Machine-learning estimates, not calculations

With ML-r2SCAN meta-GGA, we obtain for $\mathrm{v_{C}}$-mediated $\mathrm{S_{C}}$ diffusion in SiC (P6$_3$mc, hexagonal) (4H, -2 charge state) a migration barrier of 3.83 eV. Calculations on Mo migration by the interstitial mechanism in ZrO2 (P42/nmc) (tetragonal, charge +4) with estimated r2SCAN meta-GGA yield a migration barrier of 2.56 eV. With ML-r2SCAN meta-GGA, we obtain for $\mathrm{Al_{i}}$ diffusion in BN (F$\bar{4}$3m, cubic) (zinc-blende, -1 charge state) a migration barrier of 1.65 eV. Calculations on $\mathrm{As_{i}}$ diffusion in SiO$_2$ (P3$_2$21, trigonal) (α-quartz, neutral) with surrogate r2SCAN meta-GGA yield a migration barrier of 0.74 eV.